Machine-learning estimates, not calculations

Compound & Symmetry & Case & Functional & Remark & Result \\
\hline
Hf0.5Zr0.5O2 in hafnia's polar orthorhombic form, with Hf and Zr in alternate (001) planes & - & interstitial H atom next to one Na atom in place of a host Hf atom & ML-HSE06 & - & binding energy with pair and constituents neutral 4.97 eV \\
monoclinic Ga2O3 & - & complex of Mo substituting for Ga and a H atom at an interstitial site & surrogate HSE06 & shallow levels aren't counted & thermodynamic charge transition level (+4/+3) from the valence band 1.08 eV \\
silicon & - & interstitial Li next to interstitial Na & surrogate HSE06 & shallow levels aren't counted & position of the +2/0 level above the VBM 0.98 eV \\
zinc-blende AlAs & F-43m & nearest-neighbor pair of a Na interstitial and substitutional Cl on the As sublattice & ML-estimated HSE06 & shallow levels aren't counted & +1/-1 level relative to the VBM 2 eV \\
rutile (TiO2) & - & complex of an As_O substitution and an extra, interstitial Li atom & ML-estimated HSE06 & shallow levels aren't counted & ε(+2/0) above the valence band maximum 1.93 eV \\
ZnTe & - & Sn_i in charge state +2, zinc-blende & estimated r2SCAN & - & diffusion barrier 1.05 eV \\
β-Si3N4 & - & Mn_i-O_i complex & ML-predicted HSE06 & - & pair binding energy (Mn_i(+2) + O_i(0) → Mn_i–O_i(+2)) 1.23 eV \\
bixbyite Sc$_2$O$_3$ & - & interstitial vanadium complexed with In at the Sc position & ML-HSE06 hybrid DFT & - & E$_{bind}$ ((In$_{\mathrm{Sc}}$–vanadium$_{\mathrm{i}}$)$^{+}$ formed from In$_{\mathrm{Sc}}^{0}$ + vanadium$_{\mathrm{i}}^{+}$, positive = bound) 0.24 eV \\
2H-WSe2 & P63/mmc & oxygen atom occupying a selenium site paired with zinc in place of one tungsten atom & estimated HSE06 & - & charge-neutral pair binding energy 0.41 eV \\
TiC & Fm-3m & Cd_Ti–V_Ti pair, rock-salt & estimated r2SCAN & - & energy barrier for diffusion (excluding formation) 5.02 eV \\
NiSi2 & - & Si-site Pt with an adjacent Si vacancy, fluorite-type & ML-predicted r2SCAN & - & long-range migration barrier 1.87 eV \\
argutite (GeO2) & - & one Na atom in place of a host Ge atom adjacent to a single Ni interstitial & surrogate HSE06 & shallow levels aren't counted & E_C − ε(-1/-2) 0.44 eV \\
zincite (ZnO) & - & first-neighbour pair formed by a single Co interstitial and a single Fe interstitial & ML-estimated HSE06 & shallow levels aren't counted & transition level above valence band (+2/+1) 2.02 eV \\
wurtzite GaN & - & interstitial O next to an interstitial Be atom & ML-HSE06 & shallow levels aren't counted & +2/0 level, VBM-referenced 1.61 eV \\
alpha-quartz SiO2 & P3221 & B on Si's site next to Zn on Si's site & ML-predicted HSE06 & - & pair binding energy (B_Si(-1) + Zn_Si(-2) → B_Si–Zn_Si(-3)) -1.76 eV \\
CdTe & F-43m & vacancy-mediated Ge diffusion, zinc-blende, on Cd's site, paired with a vacancy of Cd, charge -2 & estimated HSE06 & - & activation energy for migration 1.63 eV \\